Estimates from a network trained on simulations for known or invented materials (not simulated directly):

Ca6La2Mn9SnPd12 (P1) by ML-r2SCAN -> 450 nm reflectance 47.0 %
Co4PdIn (P4/mmm) by ML-r2SCAN -> 450 nm reflectance 56.5 %
Rh$_{2}$Sb$_{2}$Y (P4/nmm) by ML-r2SCAN -> 450 nm reflectance 41.7 %
La4GeS3 (Cmmm) by ML-r2SCAN+rVV10 -> 450 nm reflectance 25.4 %
As$_{16}$Au$_{4}$La$_{6}$Mg$_{9}$Rh$_{3}$Sr$_{2}$ (P1) by ML-r2SCAN -> 450 nm reflectance 39.8 %
SrRu3Si7 (R-3c) by ML-r2SCAN -> 450 nm reflectance 44.9 %
Hf$_{6}$NbRh$_{2}$Ti$_{5}$Zn$_{2}$ (I-4m2) by ML-r2SCAN -> 450 nm reflectance 51.7 %
Ca2Hf3AgSn4 (P-4m2) by ML-r2SCAN -> 450 nm reflectance 44.6 %
CIn$_{5}$Si$_{3}$ (P6$_{3}$/mcm) by ML-r2SCAN -> 450 nm reflectance 67.0 %
AlCaInMg (Pmmm) by ML-r2SCAN -> 450 nm reflectance 68.7 %
hexagonal Sm$_{4}$GaCu$_{3}$NiIr$_{3}$ (P$\bar{6}$2m, hexagonal) by ML-r2SCAN -> 450 nm reflectance 54.5 %
Fe$_{3}$Ir$_{4}$Pb (Ia-3) by ML-r2SCAN -> 450 nm reflectance 61.2 %